Machine-learning estimates, not calculations

Formula	Method	Work of separation [J/m²]
cubic SrS(100) on top of rhombohedral Ca2PI(0001)	ML-r²SCAN+rVV10	0.18